Estimates from a network trained on simulations for materials that may not exist:

ML-r2SCAN+rVV10 with HSE06 band edges predicts that the NiSi2(111)/BiFeO3(11-20) contact (remark: this method failed a lab check) has an electron barrier of 0.92 eV.
ML-r2SCAN+rVV10 with HSE06 band edges predicts that P-62m Pd2Si(11-21) on P63/mmc WS2(0001) (remark: this method failed a lab check) has an electron barrier of 0.60 eV.
ML-r2SCAN+rVV10 with HSE06 band edges predicts that the YMg(100)/In2O3(110) contact (remark: this method failed a lab check) has an electron barrier of -0.63 eV.
ML-r2SCAN+rVV10 with HSE06 band edges gives the YGe3(001)/Ca3WO6(10-1) contact (remark: this method failed a lab check) an electron barrier of 0.59 eV.
ML-r2SCAN+rVV10 with HSE06 band edges gives the Na(110)/cubic C(110) contact (remark: this method failed a lab check) an electron barrier of 3.94 eV.
ML-r2SCAN+rVV10 with HSE06 band edges gives the NbSe2(0001)/CaSnF6(01-12) contact (remark: this method failed a lab check) an electron barrier of 2.32 eV.
ML-r2SCAN+rVV10 with HSE06 band edges predicts that the Al(100)/GaAs(110) contact, coincidence cell 2 (remark: this method failed a lab check) has an electron barrier of 0.63 eV.
ML-r2SCAN+rVV10 with HSE06 band edges gives the Ir3Ge7(110)/cubic ZnS(110) contact (remark: this method failed a lab check) an electron barrier of 1.54 eV.
ML-r2SCAN+rVV10 with HSE06 band edges predicts that P63/mmc Pm(0001) on F-43m SiC(111)B (remark: this method failed a lab check; 4f levels left out) has an electron barrier of 0.56 eV.
ML-r2SCAN+rVV10 with HSE06 band edges gives I41/amd Mo2N(001) on P213 FeSi(110), fit 3 (remark: this method failed a lab check) an electron barrier of 0.81 eV.
ML-r2SCAN+rVV10 with HSE06 band edges predicts that the TiAl3(101)/InGaZnO4(11-20) contact (remark: this method failed a lab check) has an electron barrier of -0.11 eV.
ML-r2SCAN+rVV10 with HSE06 band edges gives Fm-3m Ca(111) on I4/mmm Ca4P2O(001) (remark: this method failed a lab check) an electron barrier of 0.04 eV.